Output of a DFT surrogate for possibly hypothetical materials:

At the ML-r²SCAN with HSE06 band edges level, S vacancy in NaLaGa4S8 in Fddd (remark: further charges may be stable) shows an E(0/−1) - E$_{VBM}$ of 2.83 eV.
At the ML-r²SCAN with HSE06 band edges level, an aluminum-on-rhenium substitution (Al$_\text{Re}$) in NaBa$_{2}$ReN$_{4}$ in #11 (remark: further charges may be stable) shows an E(0/−1) - E$_{VBM}$ of 1.42 eV.
According to ML-DD-RSH-CAM, a niobium-on-hafnium substitution (Nb$_\text{Hf}$) in HfSnO$_{4}$ in #65 (remark: further charges may be stable) has an E(0/−1) - E$_{VBM}$ of 5.23 eV.
According to ML-r²SCAN with HSE06 band edges, a silicon-site vacancy (V$_\text{Si}$) in Si$_{3}$ZrO$_{8}$ in #1 (remark: further charges may be stable) has an E(0/−1) - E$_{VBM}$ of 2.57 eV.
According to ML-DD-RSH-CAM, N vacancy in CsBa(N3)3·H2O in P-1 (remark: further charges may be stable) has an E(0/−1) - E$_{VBM}$ of 6.18 eV.
According to ML-r²SCAN with HSE06 band edges, a boron-site vacancy (V$_\text{B}$) in CHB in #129 (remark: further charges may be stable) has an E(0/−1) - E$_{VBM}$ of 1.72 eV.
According to ML-hybrid DFT (HSE06), a cobalt-on-calcium substitution (Co$_\text{Ca}$) in Ba$_{2}$Ca(BO$_{3}$)$_{2}$ in #12 (remark: further charges may be stable) has an E(0/−1) - E$_{VBM}$ of 4.26 eV.
At the ML-r²SCAN+rVV10 with HSE06 band edges level, a carbon-on-phosphorus substitution (C$_\text{P}$) in CuP$_{10}$ in #2 (remark: further charges may be stable) shows an E(0/−1) - E$_{VBM}$ of 0.53 eV.
At the ML-hybrid DFT (HSE06) level, a substitutional arsenic dopant (As$_\text{Te}$) in Te in #152 (remark: further charges may be stable) shows an E(0/−1) - E$_{VBM}$ of 0.00 eV.
According to ML-hybrid DFT (HSE06), N on O's site in YTaO4 in C2/c (remark: further charges may be stable) has an E(0/−1) - E$_{VBM}$ of 1.92 eV.
According to ML-r²SCAN+rVV10 with HSE06 band edges, a strontium-on-indium antisite defect (Sr$_\text{In}$) in SrIn$_{2}$Se$_{4}$ in #70 (remark: further charges may be stable) has an E(0/−1) - E$_{VBM}$ of 0.77 eV.
According to ML-DD-RSH-CAM, a selenium-on-tellurium antisite defect (Se$_\text{Te}$) in Ge$_{3}$Te$_{2}$Se in #164 (remark: further charges may be stable) has an E(0/−1) - E$_{VBM}$ of 0.38 eV.
At the ML-r²SCAN+rVV10 with HSE06 band edges level, a hafnium-site vacancy (V$_\text{Hf}$) in Hf$_{7}$AlTe$_{9}$Ru$_{7}$Au in #216 (remark: further charges may be stable) shows an E(0/−1) - E$_{VBM}$ of 0.31 eV.
At the ML-hybrid DFT (HSE06) level, an iron-on-aluminum substitution (Fe$_\text{Al}$) in InAl$_{4}$Sb$_{5}$ in #44 (remark: further charges may be stable) shows an E(0/−1) - E$_{VBM}$ of 0.34 eV.
At the ML-hybrid DFT (HSE06) level, N on O's site in CaAl18Cd11O39 in P-1 (remark: further charges may be stable) shows an E(0/−1) - E$_{VBM}$ of 1.64 eV.
At the ML-DD-RSH-CAM level, a cadmium-on-calcium antisite defect (Cd$_\text{Ca}$) in Ca$_{7}$Cd$_{2}$H$_{2}$W$_{4}$O$_{22}$ in #12 (remark: further charges may be stable) shows an E(0/−1) - E$_{VBM}$ of 5.16 eV.
According to ML-r²SCAN with HSE06 band edges, N on O's site in Hf7ZrO16 in P-1 (remark: further charges may be stable) has an E(0/−1) - E$_{VBM}$ of 1.70 eV.
At the ML-r²SCAN+rVV10 with HSE06 band edges level, a nitrogen-on-tellurium substitution (N$_\text{Te}$) in CdGa$_{4}$Ag$_{4}$Te$_{2}$Se$_{7}$ in #5 (remark: further charges may be stable) shows an E(0/−1) - E$_{VBM}$ of 0.03 eV.
According to ML-hybrid DFT (HSE06), a nitrogen-on-oxygen substitution (N$_\text{O}$) in Sr$_{2}$Zn$_{2}$O$_{2}$SeS in #156 (remark: further charges may be stable) has an E(0/−1) - E$_{VBM}$ of 1.69 eV.
According to ML-hybrid DFT (HSE06), a dysprosium substitutional on tin in BaSn₂O₃ in C2/c, #15 (remark: further charges may be stable; 4f levels left out) has an E(0/−1) - E$_{VBM}$ of 1.65 eV.
According to ML-r²SCAN with HSE06 band edges, a chromium-site vacancy (V$_\text{Cr}$) in Y$_{3}$CrO$_{6}$ in #2 (remark: further charges may be stable) has an E(0/−1) - E$_{VBM}$ of 1.20 eV.
At the ML-r²SCAN with HSE06 band edges level, Mg on In's site in CuInS2 in I-42d (remark: further charges may be stable) shows an E(0/−1) - E$_{VBM}$ of 0.05 eV.
At the ML-hybrid DFT (HSE06) level, a manganese-on-zinc substitution (Mn$_\text{Zn}$) in Zn$_{2}$P$_{2}$O$_{7}$ in #12 (remark: further charges may be stable) shows an E(0/−1) - E$_{VBM}$ of 5.50 eV.
At the ML-hybrid DFT (HSE06) level, Y vacancy in LaYO2I2 in P4mm (remark: further charges may be stable) shows an E(0/−1) - E$_{VBM}$ of 0.81 eV.
According to ML-r²SCAN with HSE06 band edges, a niobium-site vacancy (V$_\text{Nb}$) in Ta$_{2}$Nb$_{2}$GeO$_{12}$ in #1 (remark: further charges may be stable) has an E(0/−1) - E$_{VBM}$ of 1.78 eV.
According to ML-hybrid DFT (HSE06), N on Se's site in CuAlSe2 in I-42d (remark: further charges may be stable) has an E(0/−1) - E$_{VBM}$ of 0.32 eV.
According to ML-hybrid DFT (HSE06), a nitrogen-on-indium antisite defect (N$_\text{In}$) in ScIn$_{7}$N$_{8}$ in #8 (remark: further charges may be stable) has an E(0/−1) - E$_{VBM}$ of 1.64 eV.
According to ML-r²SCAN with HSE06 band edges, a vanadium-on-yttrium substitution in Y$_{2}$WO$_{6}$ in #19 (remark: further charges may be stable) has an E(0/−1) - E$_{VBM}$ of 3.86 eV.
According to ML-hybrid DFT (HSE06), a tin-site vacancy (V$_\text{Sn}$) in HfSn$_{3}$O$_{8}$ in #71 (remark: further charges may be stable) has an E(0/−1) - E$_{VBM}$ of 1.81 eV.
According to ML-r²SCAN+rVV10 with HSE06 band edges, a sodium-on-selenium substitution (Na$_\text{Se}$) in HfSeS in #164 (remark: further charges may be stable) has an E(0/−1) - E$_{VBM}$ of 1.32 eV.
According to ML-DD-RSH-CAM, hydrogen at an interstitial site (H$_\text{i}$) in NaLiO in #11 (remark: further charges may be stable) has an E(0/−1) - E$_{VBM}$ of 5.81 eV.
According to ML-hybrid DFT (HSE06), a selenium-on-strontium antisite defect (Se$_\text{Sr}$) in Sr$_{6}$PoSe$_{5}$ in #12 (remark: further charges may be stable) has an E(0/−1) - E$_{VBM}$ of 1.55 eV.